Rough figures, taken from calculations and perturbed at random

According to approximate HSE06, a complex of the Cl-on-O substitution and a vacant Zr site at nearest-neighbour separation in monoclinic ZrO2 (remark: Cl_O–v_Zr(+1) can rearrange into a lower defect; the host may rearrange around Cl_O–v_Zr(+1); Cl_O–v_Zr can rearrange into a lower defect; the host may rearrange around Cl_O(+3); the host may rearrange around v_Zr(0); v_Zr can rearrange into a lower defect) has a binding energy with the Fermi level at the host's own trapped hole's level of 1.4 eV.

According to approximate HSE06, C substituting for O paired with one Ta atom in place of a host Hf atom at nearest-neighbour distance in monoclinic HfO2 (remark: C_O–Ta_Hf(+7) may not be converged; the host may rearrange around C_O(+6); C_O(+6) may not be converged) has a stabilization energy of the pair in C_O(+6) + Ta_Hf(+1) → C_O–Ta_Hf(+7) of -2.16 eV.

According to approximate r2SCAN, interstitial Be [+2] in β-Si3N4 has a migration energy (along [0 0 1]) of 0.54 eV.

At the approximate HSE06 level, an O atom occupying an As site in zinc-blende AlAs shows a 0/-1 level, VBM-referenced of 1.51 eV.

According to approximate HSE06, the Zn vacancy with one In atom in place of a host Zn atom as its nearest neighbour in zinc-blende ZnSe (remark: the host may rearrange around In_Zn–v_Zn(+1)) has a binding energy associated with In_Zn(+1) + v_Zn(0) → In_Zn–v_Zn(+1) of 0.26 eV.

According to approximate HSE06, the Sr_Hf-Ti_Hf complex in HfZrO4 [Pc] (an ordered alloy) (remark: the host may rearrange around Sr_Hf–Ti_Hf(+1); a lower state of Sr_Hf–Ti_Hf(+1) may be missing; the host may rearrange around Sr_Hf(+1)) has a pair binding energy at total charge +1 of 0.72 eV.

At the approximate HSE06 level, the Mn_Ga-Si_Ga complex in wurtzite GaN [P63mc] shows a thermodynamic charge transition level (+1/0) from the valence band of 1.52 eV.

At the approximate HSE06 level, Ge on Y's site next to a vacancy of O in cubic Y2O3 [Ia-3] shows a transition level for -2/-3 relative to the VBM of 5.23 eV.

According to approximate HSE06, C on Si's site next to interstitial O in α-quartz SiO2 (remark: the host may rearrange around C_Si–O_i(+2)) has a pair binding energy at total charge +2 of 1.68 eV.

According to approximate HSE06, a vacancy of Si next to interstitial H in zircon, ZrSiO4 (remark: the host may rearrange around v_Si–H_i(+1); v_Si(0) can rearrange into a lower defect; the host may rearrange around v_Si(0); v_Si can rearrange into a lower defect) has a stabilization energy of the pair in v_Si(0) + H_i(+1) → v_Si–H_i(+1) of 1.81 eV.

At the approximate HSE06 level, the nearest-neighbour pair of substitutional Ga on the Al site and an empty Al lattice site in α-Al2O3 [R-3c] (remark: Ga_Al–v_Al(+3) can rearrange into a lower defect; Ga_Al–v_Al can rearrange into a lower defect; v_Al(+3) can rearrange into a lower defect; the host may rearrange around v_Al(+3); v_Al can rearrange into a lower defect) shows a binding energy at E_F = the valence band's top of -0.59 eV.

According to approximate HSE06, the nearest-neighbour pair of Mg substituting for B and the V_B defect in hexagonal BN (remark: Mg_B–v_B(-1) has rearranged away from the named sites; Mg_B–v_B can rearrange into a lower defect; v_B can rearrange into a lower defect) has a binding energy (attraction positive) for Mg_B(0) + v_B(-1) → Mg_B–v_B(-1) of 3.18 eV.